Approximate values from a learned model for known or invented materials (not simulated directly):

[ML-r2SCAN+rVV10 with HSE06 band edges] AlTi4N3 (0001)/AlInN2 (110) [wurtzite (10-10)] interface (remark: this method failed a lab check): electron barrier = 0.18 eV
[ML-r2SCAN+U+rVV10] Mn3NiGe3IrO16 (Fddd): bulk modulus = 224 GPa
[ML-r2SCAN] Li2MgTi2N4 (#194), neutral N vacancy defect (VN), N-rich: defect formation energy = 2.54 eV
[ML-r2SCAN] Nb3Ga9MoSe20 (P4/mmm): shear modulus = 20.9 GPa
[ML-HSE06] BiMgPdO4 (#63), (111) facet, from the bulk band edges: ionization potential = 5.46 eV
[ML-r2SCAN+U and HSE06] ZnFe2(SbO4)2(OH)2 (#5): static permittivity = 12.4
[ML-r2SCAN+rVV10 with HSE06 band edges] V3B2 (100)/InAs (110) interface (remark: this method failed a lab check): electron barrier = -0.33 eV
[ML-HSE06] YAgHfS4 (#74), (011) facet, from the bulk band edges: ionization potential = 4.65 eV
[ML-r2SCAN+rVV10] amorphous 61.3La2O3-24.2HfO2-14.5SiO2 (mol%) (remark: a learned potential made the glass): density = 6.46 g/cm³
[ML-r2SCAN] amorphous SiO2–HfO2 dielectric stack incorporating a layer of Tc–Gd–O with cation fractions of 75% Tc and 25% Gd (remark: a learned potential made the glass; this method failed a lab check; the HfO2 is largely crystalline): threshold shift = -0.258 V
[ML-PBEsol] Ti6TaPd9 (#99), (114) facet: work function = 4.23 eV
[ML-r2SCAN] V3Cu6Mo3C (#65) (remark: without LO-TO splitting): top optical phonon = 619 cm⁻¹